ML-r2SCAN+rVV10 predicts that Zr6TiBi2S9 [C2/m, no. 12] has an estimated band gap of 0.00 eV.
ML-HSE gives LiAgZrTe3 [Cmcm] an estimated band gap of 0.29 eV.
ML-r2SCAN+rVV10 with HSE06 band edges gives a ZrRu (110) [Pm-3m] contact to CaS (100) [Fm-3m] (remark: this method failed a lab check) an electron barrier of 0.36 eV.
ML-r2SCAN with HSE06's shift gives a-Si41Zr50S9 (remark: a learned potential made the glass; this method failed a lab check) an estimated Tauc gap of 2.87 eV.